{"formula": "Cs2CdTiTe4", "sg": "Fddd", "xc": "ML-r2SCAN+rVV10 shifted to the HSE06 gap", "Abbe number (νd)": 5.81}
{"formula": "In0.4375Al0.5625As0.5P0.5/GaAs0.25P0.75 heterojunction, strained to In0.3125Ga0.6875As (001)", "xc": "ML-HSE06+SOC", "predicted band gap of In0.4375Al0.5625As0.5P0.5 [eV]": 1.98}
{"formula": "Fe2GaPd", "sg": "P4/mmm", "xc": "ML-r²SCAN", "ε′(633 nm)": -7.2}
{"formula": "Ca3 Ga3 Pd4 Pt3 Ti8", "sg": "No. 189", "xc": "ML-r²SCAN", "worst-axis ρ0λ [×10⁻¹⁶ Ω m²]": 61}